ML estimates for possibly hypothetical materials (not simulated directly):

Compound, Functional, Remark, Gate threshold voltage shift [V]
amorphous SiO2/HfO2 with an oxide layer of 75% W and 25% Tc, ML-r²SCAN, a learned potential made the glass; this method failed a lab check; the HfO2 is largely crystalline, -0.220
"amorphous SiO2/HfO2 with a mixed-oxide dipole layer (50% Ba, 50% Tc)", ML-r²SCAN, a learned potential made the glass; this method failed a lab check; the HfO2 is largely crystalline, -0.876
"amorphous SiO2/HfO2 with a mixed-oxide dipole layer (75% Cs, 25% P)", ML-r²SCAN, a learned potential made the glass; this method failed a lab check; the HfO2 is largely crystalline, -1.812
BiO_x-inserted amorphous SiO2/HfO2, ML-r²SCAN, a learned potential made the glass; this method failed a lab check; the HfO2 is largely crystalline, -0.719
"amorphous SiO2/HfO2 with a mixed-oxide dipole layer (75% Sn, 25% Zr)", ML-r²SCAN, a learned potential made the glass; this method failed a lab check; the HfO2 is largely crystalline, -0.057
"amorphous SiO2/HfO2 with a mixed-oxide dipole layer (75% Ti, 25% Te)", ML-r²SCAN, a learned potential made the glass; this method failed a lab check; the HfO2 is largely crystalline, -0.370
"amorphous SiO2/HfO2 with a mixed-oxide dipole layer (75% Tb, 25% In)", ML-r²SCAN, a learned potential made the glass; this method failed a lab check; the HfO2 is largely crystalline, -0.342
"amorphous SiO2/HfO2 with a mixed-oxide dipole layer (75% Tc, 25% Zr)", ML-r²SCAN, a learned potential made the glass; this method failed a lab check; the HfO2 is largely crystalline, -0.179
"amorphous SiO2/HfO2 with a mixed-oxide dipole layer (50% Sm, 50% Rb)", ML-r²SCAN, a learned potential made the glass; this method failed a lab check; the HfO2 is largely crystalline, -1.254
amorphous SiO2/HfO2 with an oxide layer of 50% Li and 50% Gd, ML-r²SCAN, a learned potential made the glass; this method failed a lab check; the HfO2 is largely crystalline, -0.698
"amorphous SiO2/HfO2 with a mixed-oxide dipole layer (50% Ba, 50% P)", ML-r²SCAN, a learned potential made the glass; this method failed a lab check; the HfO2 is largely crystalline, -0.846
"amorphous SiO2/HfO2 with a mixed-oxide dipole layer (75% Ca, 25% La)", ML-r²SCAN, a learned potential made the glass; this method failed a lab check; the HfO2 is largely crystalline, -0.832
amorphous SiO2/HfO2 with an oxide layer of 50% B and 50% Ta, ML-r²SCAN, a learned potential made the glass; this method failed a lab check; the HfO2 is largely crystalline, -0.218
"amorphous SiO2/HfO2 with a mixed-oxide dipole layer (50% Mg, 50% Yb)", ML-r²SCAN, a learned potential made the glass; this method failed a lab check; the HfO2 is largely crystalline, -0.306
"amorphous SiO2/HfO2 with a mixed-oxide dipole layer (75% Ta, 25% Li)", ML-r²SCAN, a learned potential made the glass; this method failed a lab check; the HfO2 is largely crystalline, -0.488
amorphous SiO2/HfO2 with an oxide layer of 50% Ga and 50% Bi, ML-r²SCAN, a learned potential made the glass; this method failed a lab check; the HfO2 is largely crystalline, -0.378
"amorphous SiO2/HfO2 with a mixed-oxide dipole layer (75% Ca, 25% P)", ML-r²SCAN, a learned potential made the glass; this method failed a lab check; the HfO2 is largely crystalline, -0.708
"amorphous SiO2/HfO2 with a mixed-oxide dipole layer (75% Ag, 25% Ga)", ML-r²SCAN, a learned potential made the glass; this method failed a lab check; the HfO2 is largely crystalline, -0.795
"amorphous SiO2/HfO2 with a mixed-oxide dipole layer (75% Ac, 25% Nd)", ML-r²SCAN, a learned potential made the glass; this method failed a lab check; the HfO2 is largely crystalline, -0.595
amorphous SiO2/HfO2 with an oxide layer of 50% Ba and 50% U, ML-r²SCAN, a learned potential made the glass; this method failed a lab check; the HfO2 is largely crystalline, -0.599
amorphous SiO2/HfO2 with an oxide layer of 75% Lu and 25% Y, ML-r²SCAN, a learned potential made the glass; this method failed a lab check; the HfO2 is largely crystalline, -0.270
amorphous SiO2/HfO2 with an oxide layer of 75% Lu and 25% Sr, ML-r²SCAN, a learned potential made the glass; this method failed a lab check; the HfO2 is largely crystalline, -0.497
amorphous SiO2/HfO2 with an oxide layer of 50% Ba and 50% Na, ML-r²SCAN, a learned potential made the glass; this method failed a lab check; the HfO2 is largely crystalline, -1.499
amorphous SiO2/HfO2 with an oxide layer of 75% Pa and 25% Bi, ML-r²SCAN, a learned potential made the glass; this method failed a lab check; the HfO2 is largely crystalline, -0.317